Estimates, from a fitted model

Columns: ML-estimated formation energy [eV/atom]; ML-estimated volume per atom [Å³]
CeHo2S5: -2.33, 22
Co3.63Mo9.37: 0.00, 14.2
Hf2Co: -0.35, 18.0
NbV2 (#227): -0.09, 15.3
Y8Ni11 (#44): -0.43, 18.0
IBr3 (#2): -0.17, 35
Al2Mg: -0.04, 18.7
KS2 (I4/mmm): -0.79, 27